Neural-network predictions for known or invented materials (not simulated directly)

Formula & Symmetry & Functional & Result \\
\hline
Co$_{3}$Ir$_{4}$Ni$_{3}$Rh$_{4}$V$_{4}$ & Fm$\bar{3}$m & ML-r²SCAN & Debye temperature 427 K \\
Ba$_{8}$Nb$_{15}$O$_{48}$Sb & Cm & ML-r2SCAN+SOC & r2SCAN gap with the coupling 2.84 eV \\
Cr$_{2}$Hf$_{6}$Ni$_{2}$Ru$_{3}$Tm$_{2}$ & Pm & ML-r²SCAN & volume 18.1 Å³ per atom \\
Au2InAlTe4 & Pccm & ML-r²SCAN & Young's modulus 24.5 GPa \\